Surrogate-model predictions

P63/mmc Zr3Al3C5(0001) on P63/mmc ZrNi3(10-10) by surrogate r2SCAN+rVV10 → work of separation W$_{sep}$ 3.4 J m-2
P6/mmm YSi2(11-20) on R-3m Tl2O(0001) by surrogate r2SCAN+rVV10 (remark: this method failed a lab check: work of separation) → work of separation W$_{sep}$ 0.5 J m-2
monoclinic ZrS$_3$(001)/tetragonal InGaAs$_2$(100) [zincblende (110)] by surrogate r2SCAN+rVV10 → work of separation W$_{sep}$ 0.3 J m-2
cubic YH$_2$(110)/tetragonal HfO$_2$(001) by surrogate r2SCAN+rVV10 (remark: this method failed a lab check: work of separation) → work of separation W$_{sep}$ 1.8 J m-2
tetragonal TaO$_2$(110)/trigonal TiTe$_2$(0001) by surrogate r2SCAN+rVV10 → work of separation W$_{sep}$ 0.5 J m-2
Cmcm ZrGe2(010) on P-6m2 ZrTe(11-20) by surrogate r2SCAN+rVV10 → work of separation W$_{sep}$ 2.2 J m-2
CrB-type TaB(001)/cubic Fe(110) by surrogate r2SCAN+rVV10 → work of separation W$_{sep}$ 4.3 J m-2
trigonal Li$_2$CeN$_2$(0001)/orthorhombic CaTiO$_3$(100) by surrogate r2SCAN+rVV10 → work of separation W$_{sep}$ 1 J m-2
Fm-3m PrH2(111) on Pnma MoGe2(101) by surrogate r2SCAN+rVV10 → work of separation W$_{sep}$ 2.2 J m-2
R-3 Ba2BiSbO6(11-20) on P42/mnm GeO2(100) by surrogate r2SCAN+rVV10 → work of separation W$_{sep}$ 1.1 J m-2
Pm-3m Cu3Au(100) on P63/mmc Mo2GaC(0001) by surrogate r2SCAN+rVV10 → work of separation W$_{sep}$ 4.6 J m-2
tetragonal CoPt(100)/hexagonal Ru(0001) by surrogate r2SCAN+rVV10 → work of separation W$_{sep}$ 4.5 J m-2
cubic Ti$_2$C(100)/cubic PbSe(100) by surrogate r2SCAN+rVV10 (remark: this method failed a lab check: work of separation) → work of separation W$_{sep}$ 2.2 J m-2
Fd-3m SrPd2(110) on Fm-3m Ir(100) by surrogate r2SCAN+rVV10 → work of separation W$_{sep}$ 3.8 J m-2
Pnma SrZnO2(100) on P63/mmc K3As(0001) by surrogate r2SCAN+rVV10 → work of separation W$_{sep}$ 1.1 J m-2
Cmm2 V2MoO8(010) on R-3m Sr2NI(10-14) by surrogate r2SCAN+rVV10 → work of separation W$_{sep}$ 2 J m-2
hexagonal WN(0001)/orthorhombic PbZrO$_3$(011) by surrogate r2SCAN+rVV10 (remark: this method failed a lab check: work of separation) → work of separation W$_{sep}$ 2.3 J m-2
hexagonal LaCu$_2$(0001)/hexagonal BaAg$_5$(0001) by surrogate r2SCAN+rVV10 → work of separation W$_{sep}$ 2.1 J m-2
tetragonal Ti$_4$O$_5$(100)/delafossite PtCoO$_2$(11$\bar{2}$0) by surrogate r2SCAN+rVV10 → work of separation W$_{sep}$ 3 J m-2
hexagonal TaSi$_2$(10$\bar{1}$0)/tetragonal MnF$_2$(100) by surrogate r2SCAN+rVV10 (remark: this method failed a lab check: work of separation) → work of separation W$_{sep}$ 1.5 J m-2
Cmcm Zr3AlN(001) on R-3m RbLaS2(10-14) by surrogate r2SCAN+rVV10 (remark: this method failed a lab check: work of separation) → work of separation W$_{sep}$ 1.1 J m-2
P42/mnm GeO2(100) on F-43m GaP(100) by surrogate r2SCAN+rVV10 → work of separation W$_{sep}$ 0.5 J m-2
hexagonal AlN(0001)B/rhombohedral NiCl$_2$(0001) by surrogate r2SCAN+rVV10 → work of separation W$_{sep}$ 0.5 J m-2
bct Pa(101)/tetragonal SrNb$_4$O$_6$(001) by surrogate r2SCAN+rVV10 → work of separation W$_{sep}$ 2.5 J m-2